Estimates for ideal, clean interfaces

Compound & Theory & Remark & Work of separation [J/m²] \\
\hline
Pm-3m AuZn(111) on R-3m Bi2Te2Se(0001) & estimated r2SCAN+rVV10 & this method failed a lab check: work of separation & 0.8 \\
Cr(111)/Ir(111) interface & estimated r2SCAN+rVV10 & - & 5.2 \\
VNi3(112)/Th3Sb4(110) interface & estimated r2SCAN+rVV10 & this method failed a lab check: work of separation & 2.7 \\
HfMo2(100)/Ga(001) interface & estimated r2SCAN+rVV10 & - & 4 \\